- NiSi (001)/NaBr (100): ML-r2SCAN+rVV10 with HSE06 band edges (remark: this method failed a lab check) n-type SBH 1.95 eV
- Fm-3m NbN(100) on Fm-3m BaF2(111): ML-r2SCAN+rVV10 with HSE06 band edges (remark: this method failed a lab check) n-type SBH 1.68 eV
- LaBi (100)/Cu2CdSiSe4 (010): ML-r2SCAN+rVV10 with HSE06 band edges (remark: this method failed a lab check) n-type SBH 0.24 eV
- I4/mmm TiAl3(112) on R-3m CdCl2(0001): ML-r2SCAN+rVV10 with HSE06 band edges (remark: this method failed a lab check) n-type SBH 0.35 eV